Q: What does ML-DFT (r2SCAN) give for MnNiBi₂AsPd₇ [No. 139]?
A: The plasmonic FOM (−Re ε/Im ε) at 633 nm is 0.30.

Task: estimate the ML-DFT (r2SCAN) result for CaLaZn₃ [No. 63].
Answer: plasmonic FOM (−Re ε/Im ε) at 633 nm 0.89

Task: estimate the ML-DFT (r2SCAN) result for Al₃Fe₆Ag₁₅B₆Rh₂ [No. 139].
Answer: plasmonic FOM (−Re ε/Im ε) at 633 nm 0.39

Task: estimate the ML-DFT (r2SCAN) result for Ag₂PdAl [No. 8].
Answer: plasmonic FOM (−Re ε/Im ε) at 633 nm 1.65

Q: What does ML-DFT (r2SCAN) give for InLa₄GeS₄ [No. 87]?
A: The plasmonic FOM (−Re ε/Im ε) at 633 nm is 0.00.

Q: What does ML-DFT (r2SCAN) give for BaGa₅CuAu₂F [No. 164]?
A: The plasmonic FOM (−Re ε/Im ε) at 633 nm is 0.33.

Q: What does ML-DFT (r2SCAN) give for LaY₉In₂ [No. 123]?
A: The plasmonic FOM (−Re ε/Im ε) at 633 nm is 0.41.

Task: estimate the ML-DFT (r2SCAN) result for Ca₂FeSn₈ [No. 123].
Answer: plasmonic FOM (−Re ε/Im ε) at 633 nm 0.74

Q: What does ML-DFT (r2SCAN) give for LaCu₃Si₂ [No. 12]?
A: The plasmonic FOM (−Re ε/Im ε) at 633 nm is 0.05.

Task: estimate the ML-DFT (r2SCAN) result for Y₂ZrPd [No. 123].
Answer: plasmonic FOM (−Re ε/Im ε) at 633 nm 0.41

Task: estimate the ML-DFT (r2SCAN) result for ReCuScGa [No. 216].
Answer: plasmonic FOM (−Re ε/Im ε) at 633 nm 0.10

Task: estimate the ML-DFT (r2SCAN) result for Dy4CuTa2 [Fm-3m].
Answer: plasmonic FOM (−Re ε/Im ε) at 633 nm 0.16

Q: What does ML-DFT (r2SCAN) give for Y3Ni7As2 [R-3m]?
A: The plasmonic FOM (−Re ε/Im ε) at 633 nm is 0.23.

Q: What does ML-DFT (r2SCAN) give for AgPd₅Sn [No. 123]?
A: The plasmonic FOM (−Re ε/Im ε) at 633 nm is 0.38.

Task: estimate the ML-DFT (r2SCAN) result for Rh3Sb [Pm-3m].
Answer: plasmonic FOM (−Re ε/Im ε) at 633 nm 0.04

Task: estimate the ML-DFT (r2SCAN) result for Pd₈AlB₂ [No. 12].
Answer: plasmonic FOM (−Re ε/Im ε) at 633 nm 0.35

Q: What does ML-DFT (r2SCAN) give for Zn₃Li₂AuIn₃ [No. 164]?
A: The plasmonic FOM (−Re ε/Im ε) at 633 nm is 0.90.

Q: What does ML-DFT (r2SCAN) give for Pd₂GaAl₄ [No. 166]?
A: The plasmonic FOM (−Re ε/Im ε) at 633 nm is 1.14.

Q: What does ML-DFT (r2SCAN) give for Zr₄Pt₃Zn [No. 139]?
A: The plasmonic FOM (−Re ε/Im ε) at 633 nm is 0.38.

Task: estimate the ML-DFT (r2SCAN) result for YRu₂Zn₅ [No. 71].
Answer: plasmonic FOM (−Re ε/Im ε) at 633 nm 0.40

Q: What does ML-DFT (r2SCAN) give for La8LiRh2C [P2/m]?
A: The plasmonic FOM (−Re ε/Im ε) at 633 nm is 0.23.

Task: estimate the ML-DFT (r2SCAN) result for Sr₂LaPt₉ [No. 166].
Answer: plasmonic FOM (−Re ε/Im ε) at 633 nm 0.29

Task: estimate the ML-DFT (r2SCAN) result for PdTiMoFe [F-43m].
Answer: plasmonic FOM (−Re ε/Im ε) at 633 nm 0.12

Task: estimate the ML-DFT (r2SCAN) result for Pd₃CoGa₂ [No. 71].
Answer: plasmonic FOM (−Re ε/Im ε) at 633 nm 0.27